Machine-learning estimates, not calculations

surrogate r²SCAN+rVV10 run on LuIr2(111) grown on MgMoN2(0001) (remark: this method failed a lab check: work of separation) finished: work of separation W_sep = 2.52 J/m2
surrogate r²SCAN+rVV10 run on SrTiO3(100) grown on CdZnTe2(001) [zincblende (100)] finished: work of separation W_sep = 0.66 J/m2
surrogate r²SCAN+rVV10 run on HfRu(100) grown on FeNi(001) finished: work of separation W_sep = 4.17 J/m2
surrogate r²SCAN+rVV10 run on WSi2(001) grown on FeAl6(001) finished: work of separation W_sep = 2.85 J/m2
surrogate r²SCAN+rVV10 run on Pt(111) grown on Fe(111) finished: work of separation W_sep = 4.58 J/m2
surrogate r²SCAN+rVV10 run on Pd2Si(0001) grown on BP(111)A (remark: this method failed a lab check: work of separation) finished: work of separation W_sep = 2.55 J/m2
surrogate r²SCAN+rVV10 run on HfSi(001) grown on Rh(100) finished: work of separation W_sep = 4.85 J/m2
surrogate r²SCAN+rVV10 run on Pnma BiCuS2(001) on I4/mmm Bi2O2Se(101) finished: work of separation W_sep = 0.5 J/m2
surrogate r²SCAN+rVV10 run on Ta2C(10-10) grown on Ga4GeO8(20-1) (remark: this method failed a lab check: work of separation) finished: work of separation W_sep = 1.93 J/m2
surrogate r²SCAN+rVV10 run on LaCd(100) grown on Pt3Si(11-1) finished: work of separation W_sep = 3.84 J/m2
surrogate r²SCAN+rVV10 run on C2/m Lu2Si2O7(110) on I-42d CuInSe2(101) finished: work of separation W_sep = 0.4 J/m2
surrogate r²SCAN+rVV10 run on Ti2GaC(0001) grown on YbIn(111) finished: work of separation W_sep = 3.02 J/m2
surrogate r²SCAN+rVV10 run on fcc Co(110) grown on Fe2B(211) finished: work of separation W_sep = 4.37 J/m2
surrogate r²SCAN+rVV10 run on ZrN(100) grown on Ti2GaC(10-10) finished: work of separation W_sep = 1.44 J/m2
surrogate r²SCAN+rVV10 run on Pm-3m Ni3Si(110) on P21/m V2O5(001) (remark: this method failed a lab check: work of separation) finished: work of separation W_sep = 1.93 J/m2
surrogate r²SCAN+rVV10 run on BaS(100) grown on orthorhombic BaTiO3(100) finished: work of separation W_sep = 0.76 J/m2
surrogate r²SCAN+rVV10 run on Fm-3m Pd(111) on P21/m HfS3(001) (remark: this method failed a lab check: work of separation) finished: work of separation W_sep = 1.28 J/m2
surrogate r²SCAN+rVV10 run on Cmce Ga(001) on Ibam V6Si5(110) finished: work of separation W_sep = 2.44 J/m2
surrogate r²SCAN+rVV10 run on P-3m1 Ag2F(10-10) on Fm-3m KCl(100) (remark: this method failed a lab check: work of separation) finished: work of separation W_sep = 0.47 J/m2
surrogate r²SCAN+rVV10 run on InGaSb2(100) [zincblende (110)] grown on tetragonal HfO2(001) finished: work of separation W_sep = 0.33 J/m2
surrogate r²SCAN+rVV10 run on Ti(10-10) grown on MnTe(10-10) (remark: this method failed a lab check: work of separation) finished: work of separation W_sep = 2.33 J/m2
surrogate r²SCAN+rVV10 run on Zr2InN(0001) grown on ScAs(100) finished: work of separation W_sep = 2.81 J/m2
surrogate r²SCAN+rVV10 run on Mo3Si(110) grown on PrCd(110) finished: work of separation W_sep = 3.13 J/m2
surrogate r²SCAN+rVV10 run on Cmcm HfSi2(010) on Fm-3m LaN(100) (remark: this method failed a lab check: work of separation) finished: work of separation W_sep = 3.65 J/m2